{"formula": "ZnFe2Ta2Te", "sg": "P-4m2", "xc": "ML-r²SCAN+rVV10", "modulus of elasticity in shear [GPa]": 87}
{"formula": "Os2Mn5CO7", "sg": "R-3m", "xc": "ML-DFT (PBEsol)", "ΔE_f [eV/atom]": -1.01}
{"formula": "NiSiO4", "sg": "Cm", "xc": "ML-r²SCAN+U", "incompressibility [GPa]": 45.1}
{"formula": "TiN(001) on top of InTaO4(010)", "xc": "ML-r²SCAN+rVV10 with HSE06 band edges", "E_c − E_F at the interface [eV]": 1.12}
{"formula": "monolayer SnSe2 on ZrSiSe", "xc": "ML-r²SCAN+rVV10", "W_ad (unrelaxed) [J/m^2]": 0.25}
{"formula": "Ti2BiLuO7", "sg": "Ima2", "xc": "ML-r²SCAN+U", "incompressibility [GPa]": 148}
{"formula": "NaCl-type NdN", "case": "(110)-oriented surface, from the bulk band edges", "xc": "ML-DFT (r2SCAN)", "remark": "4f levels left out", "valence band maximum below the vacuum level [eV]": 2.95}
{"formula": "SrSn(010)/SnF4(001)", "xc": "ML-r²SCAN+rVV10", "remark": "this method failed a lab check", "ideal work of separation (W_sep) [J/m^2]": 2.12}